{"compound": "RaSrMgWO6(100)", "space_group": "F-43m", "system": "from the bulk band edges", "method": "ML-DFT-HSE06", "ionization potential [eV]": 5.11}